The (001) surface of MgTlCdGe2P19 [I-4] was studied in an ML model of the study of adsorption in HSE06+D4 (starting from r2SCAN's structures), where its ΔE_ads(CO) at the HSE06-D4 level equals -0.41 eV. the AlCoRhY2 (110) surface [No. 44] was studied in an ML model of the study of adsorption in HSE06 (starting from r2SCAN's structures), where its S adsorption energy (HSE06) equals -3.05 eV. Within an ML model of the study of adsorption in HSE06+D4 (starting from r2SCAN's structures), the (110) surface of TiAl35As18P18 [Pm] is found to have an E_ads(H) from HSE06+D4 of -0.26 eV. Within an ML model of the study of adsorption in HSE06+D4 (starting from r2SCAN's structures), the (10-11) surface of Sr2Zn3Al4Si [P-6m2] is found to have an E_ads(H) from HSE06+D4 of -0.54 eV. Within ML-RPBE, the AgCoPd4 (100) surface [No. 123] is found to have a RPBE adsorption energy of OH of 0.41 eV. Within ML-RPBE, the Fe3Sc4 (110) surface [No. 12] is found to have an E_ads(S) from RPBE of -3.25 eV. the NbTe (100) surface [No. 225] was studied in an ML model of the study of adsorption in HSE06+D4 (starting from r2SCAN's structures), where its E_ads(H) from HSE06+D4 equals -0.17 eV. Within an ML model of the study of adsorption in HSE06 (starting from r2SCAN's structures), the C3Hf2Sc (0001) surface [No. 164] is found to have a H adsorption energy (HSE06) of -1.52 eV. Within ML-BEEF-vdW, on RPBE's structures, the NiS5Zn4 (112) surface [No. 115] is found to have an adsorption energy ΔE_O calculated with the BEEF-vdW functional of 1.68 eV. The (0001) surface of NiGa3 [P63/mmc] was studied in ML-RPBE, where its E_ads(O) from RPBE equals 0.25 eV. Within ML-RPBE, the (021) surface of BaNiSi [Cmce] is found to have an E_ads(H) from RPBE of -0.43 eV. Within ML-RPBE, the O3Sb2 (21-1) surface [No. 14] is found to have a RPBE adsorption energy of OH of 1.39 eV.